amorphous Ge20.3Hf5Si4.3Zr3.7O66.7 by ML-r2SCAN meta-GGA (remark: a learned potential made the glass) => static k value 8.3
amorphous Nb16.4Pb14.9Al5.1O63.6 by ML-r2SCAN meta-GGA (remark: a learned potential made the glass) => static k value 20.8
amorphous Al20.8Ta9.4Sr7.5O62.3 by ML-r2SCAN meta-GGA (remark: a learned potential made the glass) => static k value 11.3
amorphous Al17.8P9.1Nb6.7O66.3 by ML-r2SCAN meta-GGA (remark: a learned potential made the glass) => static k value 8.0
amorphous Ta25.8Sn6.3Lu2.8O32.5N32.5 by ML-r2SCAN meta-GGA (remark: a learned potential made the glass) => static k value 24.6
amorphous SnSbSe (atomic ratio Sn:Sb:Se = 8:22:70) by ML-r2SCAN meta-GGA (remark: a learned potential made the glass) => static k value 20.9
amorphous B64Y21Si15 oxide by ML-r2SCAN meta-GGA (remark: a learned potential made the glass) => static k value 6.79
a-Si–La–Mg–O (19.9 at.% Si, 13.2 at.% La, 3.7 at.% Mg and 63.2 at.% O) by ML-r2SCAN meta-GGA (remark: a learned potential made the glass) => static k value 11.7
amorphous Si26.5B9.8O55.4N8.3 by ML-r2SCAN meta-GGA (remark: a learned potential made the glass) => static k value 4.03
amorphous Ba41Si37Y22 oxide by ML-r2SCAN meta-GGA (remark: a learned potential made the glass) => static k value 12.3
amorphous Bi35.2Al4.8O60 by ML-r2SCAN meta-GGA (remark: a learned potential made the glass) => static k value 23.8
amorphous InGeAs (atomic ratio In:Ge:As = 50:16:34) by ML-r2SCAN meta-GGA (remark: a learned potential made the glass) => static k value 24.6
amorphous Ge95Co5 oxynitride with 28% N by ML-r2SCAN meta-GGA (remark: a learned potential made the glass) => static k value 8.3
amorphous Ti25.5Sc5.2Bi4.2O65.1 by ML-r2SCAN meta-GGA (remark: a learned potential made the glass) => static k value 30.4
amorphous SnSeS (atomic ratio Sn:Se:S = 6:53:41) by ML-r2SCAN meta-GGA (remark: a learned potential made the glass) => static k value 6.94
amorphous B69Zn23Ba4Hf4 oxide by ML-r2SCAN meta-GGA (remark: a learned potential made the glass) => static k value 6.75
amorphous Sn26Ge3.1Zn2.7Hf2.4O65.8 by ML-r2SCAN meta-GGA (remark: a learned potential made the glass) => static k value 14.6
amorphous Zr17.7La10.8Hf4.7Mg2.9O63.9 by ML-r2SCAN meta-GGA (remark: a learned potential made the glass) => static k value 23.3
amorphous Si73Co20B7 oxide by ML-r2SCAN meta-GGA (remark: a learned potential made the glass) => static k value 4.52
amorphous Mo76Al16La8 oxide by ML-r2SCAN meta-GGA (remark: a learned potential made the glass) => static k value 11.2
amorphous In20.7Sn8.8Ga6.5Al2.3O61.8 by ML-r2SCAN meta-GGA (remark: a learned potential made the glass) => static k value 14.8
amorphous GeSeS (atomic ratio Ge:Se:S = 36:30:34) by ML-r2SCAN meta-GGA (remark: a learned potential made the glass) => static k value 8.4
amorphous Te13.7Zr12Ge7.7O66.7 by ML-r2SCAN meta-GGA (remark: a learned potential made the glass) => static k value 15.5
amorphous La34.4Mg7O58.6 by ML-r2SCAN meta-GGA (remark: a learned potential made the glass) => static k value 25.4